Compound  Space group  Theory  Result
Cs2Y2Zr3Ag4S12  F222, No. 22  ML-r2SCAN  effective mass of a hole (m*h) 0.89 m₀
Ca4Gd3Cu3Sn2Te6  Cm, No. 8  ML-r2SCAN+rVV10  effective mass of a hole (m*h) 0.38 m₀
Gd3Bi5O12  P1  ML-r2SCAN  effective mass of a hole (m*h) 4.5 m₀
Sc2Te2S  Pbcn, No. 60  ML-r2SCAN+rVV10  effective mass of a hole (m*h) 0.35 m₀
Li3SbO4  P2/c  ML-r2SCAN  effective mass of a hole (m*h) 3.6 m₀
K2ZnTiS4  Fddd  ML-r2SCAN+rVV10  effective mass of a hole (m*h) 1.57 m₀
Ga2Cu2Ag6S7  P1, No. 1  ML-r2SCAN  effective mass of a hole (m*h) 1.22 m₀
Si2Te3Se  I-4, No. 82  ML-r2SCAN+rVV10  effective mass of a hole (m*h) 1.00 m₀
HgPtF6  R-3, No. 148  ML-r2SCAN+U  effective mass of a hole (m*h) 4.0 m₀
CeUTl3BiSe6  C2/m, No. 12  ML-r2SCAN+rVV10  effective mass of a hole (m*h) 16.8 m₀
RbNaTe2F10  Pnma, No. 62  ML-r2SCAN+rVV10  effective mass of a hole (m*h) 7.0 m₀
Bi3Ni2Sb3O14  Immm, No. 71  ML-r2SCAN  effective mass of a hole (m*h) 4.6 m₀
RbMoO2(AsO4)  Fddd  ML-r2SCAN  effective mass of a hole (m*h) 8.0 m₀
Ge16H13IN2S  P-1, No. 2  ML-r2SCAN+rVV10  effective mass of a hole (m*h) 1.59 m₀
AlGaO2  P63/mmc, No. 194  ML-r2SCAN  effective mass of a hole (m*h) 0.51 m₀
PrCuSe2  I4/m, No. 87  ML-r2SCAN  effective mass of a hole (m*h) 0.72 m₀
CH6BrSrO  Pbcm, No. 57  ML-r2SCAN+rVV10  effective mass of a hole (m*h) 3.02 m₀
AlCrGa2O4F4  P21, No. 4  ML-r2SCAN  effective mass of a hole (m*h) 12.5 m₀
CuGa2O3(OH)  P21/c, No. 14  ML-r2SCAN  effective mass of a hole (m*h) 6.8 m₀
Cu8HfSi3S12  P1, No. 1  ML-r2SCAN+rVV10  effective mass of a hole (m*h) 1.76 m₀
C4H14Cl2NO8Ga  P21, No. 4  ML-r2SCAN+rVV10  effective mass of a hole (m*h) 14.7 m₀
Ag2TiO3  P63/mcm, No. 193  ML-r2SCAN  effective mass of a hole (m*h) 2.04 m₀
PbBi6O12  P-1  ML-r2SCAN  effective mass of a hole (m*h) 3.6 m₀
CH3CsN2O  P212121, No. 19  ML-r2SCAN+rVV10, averaged at 300 K  mean hole effective mass mh* 9.8 m₀
Mg2Al5In6Ga3S17  I222, No. 23  ML-HSE06 with spin-orbit coupling where it matters, averaged at 300 K, over all directions  average hole effective mass (HSE06) 0.93 m₀
Li3TlMo2W6O24  C2/m, No. 12  ML-r2SCAN+rVV10  effective mass of a hole (m*h) 5.6 m₀
NiAlF5  Immm, No. 71  ML-r2SCAN  effective mass of a hole (m*h) 10.7 m₀
YAl2Cr3O12F3  I4/mmm, No. 139  ML-r2SCAN+U  effective mass of a hole (m*h) 3.7 m₀
LaSbO2Se  P21/m, No. 11  ML-r2SCAN  effective mass of a hole (m*h) 0.93 m₀
Ga2SbSe4  P4/nnc, No. 126  ML-r2SCAN  effective mass of a hole (m*h) 1.60 m₀
Sr2HgO2I2  C2/m, No. 12  ML-r2SCAN  effective mass of a hole (m*h) 1.57 m₀
Sr5PbO6  C2/m, No. 12  ML-r2SCAN  effective mass of a hole (m*h) 2.91 m₀